Machine-learned estimates follow: all values approximate what the named method would give, and none is a calculation or measurement. Some random noise has been added.

Our ML-r²SCAN estimate of the segregation energy (minimum dopant energy over interface sites minus its energy within the semiconductor) for phosphorus at a site normally held by Si at the interface between MoAl₅ and Si(111) (remark: an idealized interface) is -0.41 eV.
Evaluating the segregation energy (minimum dopant energy over interface sites minus its energy within the semiconductor) for the VIr₃/Si(111) interface with an extra niobium atom between lattice sites (remark: an idealized interface) with ML-r²SCAN gives -2.5 eV.
The ML-r²SCAN data give the segregation energy (negative when the best interface site is more stable than a site inside the semiconductor) for a single zirconium interstitial sitting between the Sr film and the Si(111) surface (remark: an idealized interface) as -2.5 eV.
Here the energy of segregation (dopant at the optimal interface site minus dopant in the semiconductor) for an extra tungsten atom between lattice sites sitting between the La (fcc) film and the SiGe(001) surface (remark: an idealized interface) is given by ML-r²SCAN as -2.6 eV.
The dopant segregation energy (best interface site relative to the semiconductor interior, negative if the interface is preferred) obtained with ML-r²SCAN for the vanadium interstitial where Yb meets Si(001) (remark: an idealized interface) is -1.5 eV.
Question: For an interstitial nitrogen atom at the GdSi₂ (ThSi2 type)/Si(110) interface (remark: an idealized interface), what is the segregation energy (minimum dopant energy over interface sites minus its energy within the semiconductor) in ML-r²SCAN? Answer: -2.9 eV.
In this work, the segregation energy for an extra scandium atom between lattice sites located at the Si(001)/Ta₂C (relaxed from COD 8101059) boundary (remark: an idealized interface) at the ML-r²SCAN level is about -2.5 eV.
We report the ML-r²SCAN segregation energy (best interface site versus semiconductor bulk, negative values favour pile-up) for the boron-on-Si substitution placed at the Mg (hcp)-on-Si(111) interface (remark: an idealized interface) as about -0.3 eV.
For beryllium on a host lattice site at the buried interface of Ga (α-gallium)-covered Si(110) (remark: an idealized interface), the solute segregation energy (energy with the dopant at its preferred interface site less that with it in the semiconductor) expected from ML-r²SCAN is about -0.3 eV.
For the PtSn₂ (relaxed from COD 1539835)/Si(001) heterointerface hosting zinc occupying one Si site (remark: an idealized interface), the ML-r²SCAN bulk-to-interface segregation energy is about -2.1 eV.
For the dopant segregation energy (best interface site relative to the semiconductor interior, negative if the interface is preferred) of the Na/Si(110) interface with an extra fluorine atom between lattice sites (remark: an idealized interface), ML-r²SCAN yields -3.6 eV.
